Surrogate-model predictions

Q: What does surrogate r2SCAN meta-GGA give for Sn hopping between interstitial positions in bulk 2H-WS2 (q=+1)?
A: The migration barrier is 1.19 eV.

Task: estimate the ML-HSE06 hybrid DFT result for Au migration by the vacancy mechanism in Si (Fd-3m) (diamond-cubic, on Si's site, paired with a vacancy of Si, charge +1).
Answer: migration barrier 1.18 eV

Task: estimate the ML-r2SCAN meta-GGA result for vacancy-mediated Re diffusion on the Sn sublattice in rutile SnO2 (q=-1).
Answer: migration barrier 3.52 eV

Q: What does surrogate r2SCAN meta-GGA give for Ti migration by the vacancy mechanism in GaSb (F-43m) (zinc-blende, on Ga's site, paired with a vacancy of Ga, charge +2)?
A: The migration barrier is 1.74 eV.

Task: estimate the surrogate r2SCAN meta-GGA result for In hopping between interstitial positions in monoclinic HfO2 (q=+1).
Answer: migration barrier 2.2 eV

Task: estimate the ML-r2SCAN meta-GGA result for As hopping between interstitial positions in tetragonal SrTiO3 (q=+5).
Answer: migration barrier 1.86 eV

Task: estimate the ML-estimated r2SCAN meta-GGA result for Al migration by the interstitial mechanism in ZrO2 (P21/c) (monoclinic, charge +1).
Answer: migration barrier 2.35 eV

Task: estimate the estimated HSE06 hybrid DFT result for vacancy-mediated Sb diffusion on the Ge sublattice in diamond-cubic Ge (q=+1).
Answer: migration barrier 0.98 eV

Task: estimate the ML-estimated r2SCAN meta-GGA result for vacancy-mediated Sn diffusion on the Ni sublattice in fluorite-type NiSi2.
Answer: migration barrier 3.59 eV

Q: What does ML-r2SCAN meta-GGA give for Ti hopping between interstitial positions in zinc blende CdTe (q=+3)?
A: The migration barrier is 1.13 eV.

Task: estimate the ML-estimated HSE06 hybrid DFT result for Nb migration by the interstitial mechanism in SiC (P63mc) (4H, charge +3).
Answer: migration barrier 2.32 eV

Q: What does estimated r2SCAN meta-GGA give for vacancy-mediated C diffusion on the As sublattice in zinc blende GaAs (q=-2)?
A: The migration barrier is 2.51 eV.

Task: estimate the ML-predicted HSE06 hybrid DFT result for Ag migration by the interstitial mechanism in Sc2O3 (Ia-3) (bixbyite, charge +2).
Answer: migration barrier 1.67 eV

Q: What does estimated r2SCAN meta-GGA give for Sb hopping between interstitial positions in rhombohedral LiTaO3 (q=-1)?
A: The migration barrier is 0.73 eV.

Task: estimate the ML-estimated r2SCAN meta-GGA result for C hopping between interstitial positions in wurtzite BeO (q=0).
Answer: migration barrier 1.7 eV

Task: estimate the ML-r2SCAN meta-GGA result for Zr hopping between interstitial positions in wurtzite GaN (q=0).
Answer: migration barrier 1.67 eV